Machine-learning estimates, not calculations

{"compound": "wurtzite ZnO", "system": "1NN complex of Y substituting for Zn with one Si atom in place of a host Zn atom", "method": "ML-estimated HSE06", "binding energy (positive if they attract) (Fermi level at mid-gap) [eV]": -0.87}
{"compound": "beta-Si3N4", "space_group": "P63/m", "system": "nearest-neighbor pair of C substituting for Si and substitutional B on the Si sublattice", "method": "ML-estimated HSE06", "binding energy (positive if they attract) (B_Si(-1) + C_Si(-2) → B_Si–C_Si(-3)) [eV]": -0.6}
{"compound": "wurtzite AlN", "space_group": "P63mc", "system": "nearest-neighbour pair of substitutional As on the N site and a single Si atom replacing N", "method": "surrogate HSE06", "binding energy when E_F lies at mid-gap [eV]": 0.34}
{"compound": "zinc-blende GaP", "space_group": "F-43m", "system": "B_Ga-Ge_Ga complex", "method": "ML-predicted HSE06", "pair binding energy for a Fermi level at the valence band's top [eV]": -0.01}